Predictions of a model fitted to DFT for materials that may not exist:

Formula  Space group  Functional  Remark  Top optical phonon [cm-1]
Au2P2S6  #15  ML-r2SCAN meta-GGA  without LO-TO splitting  633
Zn8CrTe6Se4  #31  ML-r2SCAN+rVV10  without LO-TO splitting  245
Ba4GeN4  R-3c  ML-r2SCAN meta-GGA  without LO-TO splitting  629
barium vanadium oxide (BaV2O6)  #12  ML-r2SCANh  without LO-TO splitting  977
LaZn3As3  P-6  ML-r2SCAN+rVV10  without LO-TO splitting  232
francium americium zinc oxide (Fr5AmZnO7)  #111  ML-r2SCAN meta-GGA  without LO-TO splitting  658
Ba2Ga2As2PdO11  #2  ML-r2SCAN meta-GGA  without LO-TO splitting  875
Ce2Ga3Te3AuS6  C2  ML-r2SCAN meta-GGA  without LO-TO splitting  349
rubidium tin uranium oxide (Rb2SnU3O11)  #167  ML-r2SCAN+U  without LO-TO splitting  783
BaCN2  #166  ML-r2SCAN meta-GGA  without LO-TO splitting  2036
rubidium potassium tungsten sulfide (RbKWS4)  #11  ML-r2SCAN+rVV10  without LO-TO splitting  485
lanthanum bismuth tungsten oxide (LaBiW2O9)  #15  ML-r2SCAN meta-GGA  without LO-TO splitting  939
rubidium cobalt sulfide (Rb2CoS2)  #72  ML-r2SCAN+rVV10  without LO-TO splitting  310
BaCa7Nb14HgO44  #2  ML-HSE06 hybrid DFT  without LO-TO splitting  913
ordered Li3Al0.5In0.5S3  #5  ML-r2SCAN meta-GGA  without LO-TO splitting  477
ZnCrTi(VO4)3  #161  ML-r2SCAN+U  without LO-TO splitting  992